# Properties predicted by machine learning for possibly hypothetical materials (not first-principles results)

Q: What does ML-r2SCAN+rVV10 with HSE06 band edges give for a cubic MgO (100)/tetragonal CuPN2 (101) junction?
A: The valence offset (film less substrate) is -1.2 eV.